A machine-learned model estimated all of the following values to approximate the stated functional; they are not calculations or measurements. Some random noise has been added.

The value we adopt for the surrogate r2SCAN impurity-modified work of separation of a layer of CuZn(110) on a substrate of ZrN(001) (rock salt structure) with B at 1/4 monolayer coverage sandwiched between them (remark: not checked against measurements) is 2.6 J/m2.
For one Y atom in place of a host B atom in the first coordination shell of Li at an interstitial site in cubic BN (remark: all defects neutral), the surrogate HSE06 defect-defect binding energy is 0.45 eV.
Method: surrogate HSE06; property: neutral binding energy (referenced to the two isolated neutral defects, positive if pairing is favoured); structure: the 1NN complex of substitutional Bi on the Zr site with Si substituting for O in ZrO2 (P21/c); value: 4.2 eV.
For a substitutional Bi atom where amorphous SiO1.22N0.52 meets Si(001) (remark: an idealized interface; a learned potential made the glass), the dopant segregation energy (best interface site relative to the semiconductor interior, negative if the interface is preferred) at the surrogate r2SCAN level of theory is about -0.6 eV.
The table lists the surrogate r2SCAN+rVV10 relaxed work of separation (impurity left on the energetically preferred surface) for an overlayer of Ca(111) on N-ended ε-Fe2N-type Ta2N(11-21) with C at 9.8 atoms per nm² at the buried interface (remark: this method has passed no lab check, and failed one on pairs that react) as about 1.0 J/m².
The predicted interfacial dopant segregation energy for C at a site normally held by Ge at the junction of TaPd2 and Ge(110) (remark: an idealized interface), using surrogate r2SCAN, is 0.0 eV.
Modelling Ti(0001) on fluorite-type CaF2(111) with 6.7e14 atoms/cm² of B where the two meet (remark: not checked against measurements) with surrogate r2SCAN, one finds that the relaxed interfacial work of separation is 1.35 J/m².
For C occupying one Si site as a nearest neighbour of Ba substituting for Si in silicon, the neutral binding energy (referenced to the two isolated neutral defects, positive if pairing is favoured) at the surrogate HSE06 level of theory is about 1.1 eV.
